1. Y₄GeSbSe₂ [#10]: ML-r2SCAN+rVV10 ε_2^inter(1 eV) 1.37
2. Ca3Mg2Hg3 [P63/mcm]: ML-r2SCAN meta-GGA ε_2^inter(1 eV) 39.2
3. Ba2PdBi3 [Pmm2]: ML-r2SCAN+rVV10 ε_2^inter(1 eV) 16.8
4. Y₂CuGa intermetallic [#225]: ML-r2SCAN meta-GGA ε_2^inter(1 eV) 24.0
5. Sr4PdN [C2/c]: ML-r2SCAN meta-GGA ε_2^inter(1 eV) 16.0
6. Ce8AsTe4Se3 [P4mm]: ML-r2SCAN+rVV10 ε_2^inter(1 eV) 14.5
7. Zr₄Mn₅Nb₄Cu₂Si₄ [#5]: ML-r2SCAN meta-GGA ε_2^inter(1 eV) 40.2
8. Ba2Sr3Ca3 [Pmmm]: ML-r2SCAN meta-GGA ε_2^inter(1 eV) 22.8
9. AgNi₄Au intermetallic [#216]: ML-r2SCAN meta-GGA ε_2^inter(1 eV) 37.4
10. Os₅GaSi (osmium gallium silicide) [#12]: ML-r2SCAN meta-GGA ε_2^inter(1 eV) 41.1
11. Y₂Rh₅Zn₂Sb (yttrium rhodium zinc antimonide) [#127]: ML-r2SCAN meta-GGA ε_2^inter(1 eV) 31.7
12. Mg₈Ni₂Ag₃ intermetallic [#65]: ML-r2SCAN meta-GGA ε_2^inter(1 eV) 32.2